Estimates, from a fitted model

Each compound, then its ML-estimated point of fusion [K]
In6I7 is 558
P4N is 900
Mn3Cd2Cl16 is 526
ReSn3I3Cl7 is 479
Ca2Mn is 1116
Ba10GdBi9 is 1439
HfIr is 3069
F is 78.0
LaCrPt is 1559
Cs2TcH6 is 634
Cs2Zn3S4 is 1353
Mn3Pt2 is 1716
Mn3As2Se2 is 1105
Tb26In9Rh8 is 1270
RbTbCdTe3 is 1303
CaZn is 930
FeSe4SnTl2 is 920
Pt4Au is 1685
Ce26Ge9Ir8 is 1322
Se1.92Ir0.67S0.08 is 1327
AgLuF4 is 1145
SbF4O is 496
BaGdCr3In6 is 1322
In10Hf11 is 1846